The (021) surface of Zr3TiO (Cmcm) was studied in ML-r2SCAN, where its electron work function equals 3.60 eV.

A neutral vacant O site in strontium iridium oxide (Sr2Ir3O9) (I23) (O-rich) was studied in ML-r2SCAN, where its formation energy equals 2.57 eV.

Within ML-r2SCAN+rVV10, amorphous (ZnO)0.522(In2O3)0.242(SiO2)0.236 (remark: a learned potential made the glass) is found to have a Young's modulus of elasticity of 94 GPa.

A (0001)-oriented surface of strontium beryllium oxide (SrBe3O4) (P-62c) was studied in ML-r2SCAN, where its surface energy σ equals 1.20 J/m².

A N substitutional on S in thallium indium sulfide (TlIn5S8) (C2/m) (in the growth that favours it most) was studied in ML-r2SCAN with HSE06 band edges (remark: further charges may be stable), where its formation energy with the Fermi level at midgap equals 2.48 eV.

amorphous Si0.64Ti0.28Y0.08O1.238N0.481 was studied in ML-r2SCAN (remark: a learned potential made the glass), where its predicted Eg (with band tails) equals 2.15 eV.

bilayer TaMn2Te3 was studied in ML-r2SCAN+rVV10 (remark: this method failed a lab check), where its work of separation equals 0.333 J/m².

Within ML-HSE06 on a learned potential's paths, migration of the F vacancy in magnesium palladium fluoride (MgPdF6) (R-3) (ion charge: -1, path: the easiest) is found to have a migration barrier of 1.01 eV.

A dilute Bi solute in La (P63/mmc) was studied in ML-r2SCAN, where its solution energy relative to the elemental solute equals -2.14 eV.

Within ML-r2SCAN with HSE06 band edges, an interstitial Cu atom in Ge (P63/mmc) (remark: further charges may be stable) is found to have a (0/+) charge transition level above the VBM of 0.48 eV.

the interface of BaZrO3 with PbSn0.25Ti0.75O3 (substrate: KNb0.25Sb0.75O3(001)) was studied in an ML model of a dielectric-dependent hybrid+SOC (remark: this method failed a lab check), where its VBO (BaZrO3 relative to PbSn0.25Ti0.75O3) equals -1.21 eV.

Within ML-r2SCAN+rVV10, the Ga(010)/LiAlO2(100) (γ-LiAlO2 type) interface (remark: this method failed a lab check) is found to have a work of separation of 0.32 J/m².

Within ML-r2SCAN+rVV10 with HSE06 band edges, cubic Pd13Te3(110) deposited on TiSi2-type RuAl2(001) (remark: this method failed a lab check) is found to have an n-SBH of 0.81 eV.

Within ML-r2SCAN, the (110) Ag2HgMnTeSe3 surface (Cm) is found to have a surface energy σ of 0.25 J/m².

Within ML-r2SCAN+rVV10, C13H19NO (C2) is found to have a predicted electronic band gap of 4.19 eV.

A (010)-oriented surface of magnesium indium zirconium nitride (MgIn2ZrN4) (Pc) was studied in ML-r2SCAN, where its VBM depth below vacuum equals 4.77 eV.

Ca4Au3Ga (Pmm2) was studied in ML-r2SCAN+rVV10, where its bulk modulus B0 equals 49.8 GPa.

InP0.5625Sb0.4375/Al0.5Ga0.5Sb on GaSb(001) was studied in ML-HSE06+SOC (remark: this method failed a lab check), where its VBO (InP0.5625Sb0.4375 relative to Al0.5Ga0.5Sb) equals -0.16 eV.

A (30-31)-oriented surface of hafnium indium germanide (HfIn3Ge2) (P6/mmm) was studied in ML-PBEsol, where its electron work function equals 4.15 eV.

Within ML-r2SCAN with HSE06 band edges, Nb on Si's site in Cu2BeSiS4 (I-42m) (in the growth that favours it most) (remark: further charges may be stable) is found to have a formation energy with the Fermi level at midgap of 1.92 eV.

Within ML-r2SCAN, a (0001)-oriented surface of manganese zinc gallium silicide (Mn4Zn24GaSi4) (P63/mmc) is found to have a surface energy σ of 0.92 J/m².

Within ML-r2SCAN+rVV10 with HSE06 band edges, hexagonal MoC(10-10) deposited on cubic PbS(100) (remark: this method failed a lab check) is found to have an n-SBH of 0.19 eV.

Within ML-r2SCAN, DyCuTeS6 (P-31c) is found to have an effective hole mass of 1.71 m0.

Within ML-r2SCAN, a (0001)-oriented surface of zinc indium gallium oxide (Zn4InGaO7) (P63/mmc) is found to have a surface energy σ of 1.19 J/m².